These calculated values have been blurred a little, so none is exact

Within approximate HSE06, C on O's site next to F on O's site in HfZrO4 (Pc) (an ordered alloy) is found to have a thermodynamic +1/-1 level above the valence band of 2.9 eV.
Within approximate HSE06, a single Ti atom replacing Ga adjacent to Be occupying one Ga site in β-Ga2O3 is found to have a transition level above valence band (0/-1) of 4.2 eV.
Within approximate HSE06, the nearest-neighbour configuration of a single Ge atom replacing Si and the Cu interstitial in Si-I is found to have an energy of the +1/0 transition above the valence band top of 1.16 eV.
Zr on Y's site next to interstitial O in bixbyite Y2O3 was studied in approximate HSE06, where its transition level above valence band (+2/+1) equals 0.73 eV.
The Al-on-Sc substitution directly beside N at a site normally held by O in bixbyite Sc2O3 was studied in approximate HSE06, where its E(+2/0) − E_VBM equals 1.9 eV.
One B atom in place of a host C atom paired with substitutional Al on the C site at nearest-neighbour distance in cubic diamond (C) was studied in approximate HSE06, where its transition level above valence band (0/-1) equals 2.57 eV.
Within approximate HSE06, substitutional N on the O sublattice paired with N replacing an O atom in rutile GeO2 is found to have a transition level above valence band (+3/+2) of 1.27 eV.
F on O's site next to a vacancy of Zr in ZrSiO4 (I41/amd) was studied in approximate HSE06 (remark: the host may rearrange around F_O–v_Zr(+1)), where its (+1/-1) level measured from the valence band maximum equals 1.77 eV.